Estimated by a model fitted to DFT

compound	theory	work of separation [J/m²]
P6/mmm NbAu2(10-11) on P21/m Ir4Si5(001)	surrogate r2SCAN+rVV10	3.1